Estimates for ideal, clean interfaces

formula  functional  remark  work of separation [J/m^2]
Ca3Ti2O7 (110) [Cmc2_1]/BaCu2O2 (100) [I4_1/amd] junction  surrogate r2SCAN+rVV10  -  1.3
I4/mcm CuAl2(211) on C2/m TaTe2(20-1)  surrogate r2SCAN+rVV10  -  0.85
Mo (110) bonded to FeSi-type RhSi (001)  surrogate r2SCAN+rVV10  this method has passed no lab check, and failed one on pairs that react  4.16
TiC (100) [Fm-3m]/InOF (011) [Fddd] junction  surrogate r2SCAN+rVV10  this method failed a lab check: work of separation  1.44